Surrogate-model predictions

When the trigonal Ag<sub>2</sub>F(10-10)/monoclinic HfO<sub>2</sub>(11-1) interface is calculated with surrogate r2SCAN+rVV10 (remark: this method failed a lab check: work of separation), the work of separation per unit area is 1.28 J m⁻². When the C15 LuIr<sub>2</sub>(111)/body-centered tetragonal In(101) interface is calculated with surrogate r2SCAN+rVV10, the work of separation per unit area is 2.5 J m⁻². We ran surrogate r2SCAN+rVV10 on the orthorhombic AuSn<sub>4</sub>(010)/tetragonal PdS(001) interface (remark: this method failed a lab check: work of separation) and found that its work of separation per unit area is 1.44 J m⁻². We ran surrogate r2SCAN+rVV10 on the rhombohedral Bi(01-12)/CrB-type NiB(010) interface and found that its work of separation per unit area is 1.42 J m⁻². We ran surrogate r2SCAN+rVV10 on the orthorhombic NbB(010)/orthorhombic YSi(111) interface and found that its work of separation per unit area is 3.39 J m⁻². We ran surrogate r2SCAN+rVV10 on the rhombohedral RbNdSe<sub>2</sub>(10-14)/rhombohedral B<sub>6</sub>As(10-11) interface and found that its work of separation per unit area is 0.98 J m⁻². When the orthorhombic Pd<sub>3</sub>S(111)/orthorhombic CoGe<sub>2</sub>(110) interface is calculated with surrogate r2SCAN+rVV10, the work of separation per unit area is 3.15 J m⁻². When the tetragonal Ba<sub>2</sub>ZnN<sub>2</sub>(101)/rock-salt LiH(100) interface is calculated with surrogate r2SCAN+rVV10, the work of separation per unit area is 0.45 J m⁻². When the cubic ZrRu(110)/cubic RhSi(110) interface is calculated with surrogate r2SCAN+rVV10, the work of separation per unit area is 4.24 J m⁻². When the tetragonal Ni<sub>2</sub>B(110)/tetragonal Zr<sub>3</sub>GeO<sub>8</sub>(001) interface is calculated with surrogate r2SCAN+rVV10 (remark: this method failed a lab check: work of separation), the work of separation per unit area is 1.7 J m⁻². When the TiSi<sub>2</sub>(010) (Cmcm)/rhombohedral RbHoS<sub>2</sub>(10-14) interface is calculated with surrogate r2SCAN+rVV10 (remark: this method failed a lab check: work of separation), the work of separation per unit area is 1.16 J m⁻². When the C15 ScNi<sub>2</sub>(111)/rhombohedral B<sub>13</sub>C<sub>2</sub>(0001) interface is calculated with surrogate r2SCAN+rVV10, the work of separation per unit area is 4.3 J m⁻².